| Compound | Symmetry | System | Theory | Remark | Result |
|---|---|---|---|---|---|
| FrCuCl6 | P-1 | interstitial Cl | ML-r2SCAN+rVV10 with HSE06 band edges | further charges may be stable | (0/-1) acceptor level above the valence band 1.52 eV |
| Al$_3$Cu$_7$MnPdSr$_2$ | Pm | - | ML-r2SCAN meta-GGA | - | plasma energy ħω_p 3.93 eV |